# Output of a DFT surrogate for known or invented materials

Pd3Se2 (palladium selenide) (Cmcm) / ML-r²SCAN / room-temperature resistivity 57 μΩ·cm